Estimates for ideal, clean interfaces

film of cubic NdZn(111) on tetragonal Sn(101) by ML-r2SCAN+rVV10 => separation work 2.1 J/m2
film of SnSe(100) [Pnma] on rhombohedral GeSb2Te4(0001) by ML-r2SCAN+rVV10 => separation work 0.33 J/m2
film of tetragonal Ti5Se4(110) on orthorhombic W2C(010) by ML-r2SCAN+rVV10 => separation work 2.72 J/m2
film of hexagonal ZrB2(11-20) on cubic LiZn(111) by ML-r2SCAN+rVV10 => separation work 2.75 J/m2
film of orthorhombic Nb3B4(001) on orthorhombic Te2SO7(010) by ML-r2SCAN+rVV10 (remark: this method failed a lab check: work of separation) => separation work 1 J/m2
Ir(001) on PtSi(210) (MnP structure) by ML-r2SCAN+rVV10 (remark: this method has passed no lab check, and failed one on pairs that react) => ideal work of separation (W_sep) 3.85 J/m2
film of cubic SrPd2(100) on cubic La2Sn2O7(100) by ML-r2SCAN+rVV10 (remark: this method failed a lab check: work of separation) => separation work 3.59 J/m2
film of trigonal CaMg2Bi2(0001) on rhombohedral RbSmS2(10-14) by ML-r2SCAN+rVV10 => separation work 0.83 J/m2
film of trigonal Ti3O(0001) on cubic NiSi2(111) by ML-r2SCAN+rVV10 => separation work 3.95 J/m2
Fm-3m PbS(111) on F-43m GaAs(111)A by ML-r2SCAN+rVV10 => separation work 0.54 J/m2
film of cubic TbTe(100) on orthorhombic Nb2C(201) by ML-r2SCAN+rVV10 => separation work 1.88 J/m2
Pm-3m RbGeI3(110) on F-43m GaSb(110) by ML-r2SCAN+rVV10 => separation work 0.27 J/m2
film of cubic VIr3(100) on cubic CoSi(100) by ML-r2SCAN+rVV10 => separation work 5.01 J/m2
P63/mmc V2GaC(0001) on Pm-3m MgPd(111) by ML-r2SCAN+rVV10 => separation work 3.61 J/m2
film of cubic Pb(111) on cubic Cu(100) by ML-r2SCAN+rVV10 => separation work 1.98 J/m2
film of cubic RuAl(110) on orthorhombic CaPtO3(110) by ML-r2SCAN+rVV10 (remark: this method failed a lab check: work of separation) => separation work 3.79 J/m2
film of cubic PrHg(100) on tetragonal ZnGa2S4(100) by ML-r2SCAN+rVV10 (remark: this method failed a lab check: work of separation) => separation work 2.45 J/m2
Al(111) on Si3N4(10−10) (α-silicon nitride structure) by ML-r2SCAN+rVV10 (remark: this method failed its lab check) => ideal work of separation (W_sep) 2.56 J/m2
film of rhombohedral Ni3S2(10-11) on tetragonal ZnF2(101) by ML-r2SCAN+rVV10 (remark: this method failed a lab check: work of separation) => separation work 0.47 J/m2
film of tetragonal TlInSe2(100) on orthorhombic Na2PtO2(011) by ML-r2SCAN+rVV10 => separation work 0.37 J/m2
film of hexagonal BaAgP(10-10) on cubic InAs(110) by ML-r2SCAN+rVV10 => separation work 0.8 J/m2
Im-3m Nb(110) on I-42m Cu2ZnGeS4(001) by ML-r2SCAN+rVV10 (remark: this method failed a lab check: work of separation) => separation work 2.99 J/m2
film of cubic LaP(100) on tetragonal PbTiO3(210) by ML-r2SCAN+rVV10 => separation work 1.51 J/m2
film of tetragonal Ni2B(211) on tetragonal MoO2(100) by ML-r2SCAN+rVV10 => separation work 1.45 J/m2
Fm-3m Th(100) on Fm-3m Pb(111) by ML-r2SCAN+rVV10 => separation work 1.83 J/m2
interface between Pb(001) and Si2N2O(010) (sinoite structure) by ML-r2SCAN+rVV10 (remark: this method failed its lab check) => ideal work of separation (W_sep) 0.8 J/m2
film of orthorhombic ZrSi2(021) on cubic MgS(100) by ML-r2SCAN+rVV10 (remark: this method failed a lab check: work of separation) => separation work 0.4 J/m2
film of cubic Sr3SnO(110) on cubic DyH2(110) by ML-r2SCAN+rVV10 => separation work 0.86 J/m2
film of TaN(11-20) [P-62m] on trigonal Te(10-10) by ML-r2SCAN+rVV10 (remark: this method failed a lab check: work of separation) => separation work 0.41 J/m2
interface between Ce(111) and W-terminated WC(0001) (tungsten carbide structure) by ML-r2SCAN+rVV10 (remark: this method has passed no lab check, and failed one on pairs that react) => ideal work of separation (W_sep) 3.58 J/m2
film of cubic CdS(100) on cubic IrP3(100) by ML-r2SCAN+rVV10 => separation work 1.4 J/m2
film of orthorhombic TaIrTe4(001) on rhombohedral BiI3(0001) by ML-r2SCAN+rVV10 (remark: this method failed a lab check: work of separation) => separation work 0.23 J/m2